Estimated by a model fitted to DFT

hexagonal VB2(10-11) on hexagonal MnTe(10-12) / ML-estimated r2SCAN+rVV10 (remark: this method failed a lab check: work of separation) / work of separation (WoS) 1.16 J/m2
cubic Mo(110) on orthorhombic YSi(010) / ML-estimated r2SCAN+rVV10 / work of separation (WoS) 2.62 J/m2